Estimated by a model fitted to DFT

According to surrogate HSE06, the nearest-neighbour configuration of the Na_i defect and an interstitial Na atom in monoclinic HfO2 (remark: shallow levels aren't counted) has a ε(+2/0) above the valence band maximum of 5.16 eV.

According to ML-predicted HSE06, Ge on Al's site next to Se on O's site in α-Al2O3 has a complex binding energy, Ge_Al(-2) + Se_O(0) → Ge_Al–Se_O(-2) of 0.87 eV.